{"formula": "CsF10Y3", "sg": "Fm-3m", "case": "for T = 300 K", "xc": "ML-DFT-r2SCAN", "isotopically pure lattice thermal conductivity [W/(m K)]": 2.74}
{"formula": "C11H17NO", "sg": "C2", "xc": "ML-r²SCAN+rVV10", "hole mass [m_e]": 9.8}
{"formula": "amorphous As21Ge7Sb72", "xc": "ML-r²SCAN+D3", "remark": "a learned potential made the glass", "estimated gap without tail states [eV]": 1.06}
{"formula": "Ag2CdTe4Ti(001) slab", "sg": "I-42m", "xc": "ML-r²SCAN+rVV10", "ionization potential [eV]": 5.38}